Crystal & Space group & Method & Density [g/cm³] \\
\hline
Hf4WS & C2/m & ML-r2SCAN & 13 \\